Estimates, from a fitted model

Table. ML-estimated in-plane lattice constant [Å].
Ge2Mg2Na (I4/mmm) | 4.34
In2Si5S3 (P4/mnc) | 4.82
Al3Pd7 (P-3) | 5.65
Os0.94Pt0.06 (P63/mmc) | 3.11
Cs2HfF4.5Cl1.5 (P-3m1) | 5.96
InDy2Si2 (P4/mbm) | 7.1
Sr0.19Eu0.81TiO3 (Pm-3m) | 4.46
Rh2Zr (Fd-3m) | 7.2
PrPPt3 (P4/nmm) | 5.21
CuGa2S4 (Fd-3m) | 8.6
Y1.54Sm0.32Ni0.87Pd0.27P (I-4) | 8.4
Cs0.6Rb0.4Tl0.9Cl3 (Fm-3m) | 10.8
PdCsCl3 (P63/mmc) | 8.3
La2BaSi2O8 (P6/mmm) | 7.1
Cu2MnNaF7 (Fd-3m) | 8.9
La3Ba2CF3 (R3) | 6.8
Mn0.98Fe2Cr0.01O4 (Fd-3m) | 8.6
ZnDy2SrS5 (I4/mcm) | 8.1
Nb3Rh0.86Au0.14 (Pm-3n) | 5.28
sodium zirconium chloride (P-31m) | 7.8
SrNa(MnO4)3 (P63/m) | 8.4
Dy2Si9Ru5 (I4/mmm) | 8.1
BaSi2Ag2 (I4/mmm) | 4.49
CeSiAu (P63mc) | 4.38
Fe0.4Mn0.6S (Fm-3m) | 5.71
Al3RuCe (I4mm) | 5.62
Li0.85Mg0.003TaMn0.072O3 (R3c) | 5.48
Lu0.5Er0.5PO4 (I41/amd) | 7.0
W4LiCs7O16 (P63mc) | 8.3
MgAs2O6 (P-31m) | 4.76
Kr0.95C0.05 (Fm-3m) | 8.5
VFeRbF6 (Fd-3m) | 9.9